Values estimated by a neural network (not calculations):

Calculations on FeSc2(PO4)3 [C2, no. 5] with ML-r²SCAN+U yield a vib. free energy (200 K) of 82.1 meV per atom.